GaAs0.25Sb0.75/In0.8125Al0.0625Ga0.125As heterostructure on a (001) GaSb substrate by ML-HSE06+SOC (remark: this method failed a lab check) → electron barrier from the first layer into the second -0.50 eV
InAs/In0.4375Al0.125Ga0.4375P heterostructure on a (110) GaAs substrate by ML-HSE06+SOC (remark: this method failed a lab check) → electron barrier from the first layer into the second 0.87 eV
InAs0.75P0.25/In0.8125Al0.1875As heterostructure on a (001) GaSb substrate by ML-HSE06+SOC (remark: this method failed a lab check) → electron barrier from the first layer into the second 0.13 eV
In0.0625Al0.5625Ga0.375Sb/Hg0.6875Mg0.3125S heterostructure on a (110) Zn0.9375Mg0.0625Te substrate by ML-HSE06+SOC (remark: this method failed a lab check) → electron barrier from the first layer into the second -1.44 eV
Zn0.875Mg0.125S0.4375Se0.5625/Al0.6875Ga0.3125As heterostructure on a (001) InAs0.25P0.75 substrate by ML-HSE06+SOC (remark: this method failed a lab check) → electron barrier from the first layer into the second 0.20 eV
CdSe/In0.1875Ga0.8125Sb on In0.5625Ga0.4375As(001) by ML-HSE06+SOC (remark: this method failed a lab check) → electron barrier from the first layer into the second 0.77 eV
Hg0.375Cd0.0625Mg0.5625S/In0.4375Al0.0625Ga0.5As heterostructure on a (001) InP substrate by ML-HSE06+SOC (remark: this method failed a lab check) → electron barrier from the first layer into the second -0.08 eV
Sn/Si0.96875Ge0.03125 heterostructure on a (001) Zn0.5625Mg0.4375Se substrate by ML-HSE06+SOC (remark: this method failed a lab check) → electron barrier from the first layer into the second -0.64 eV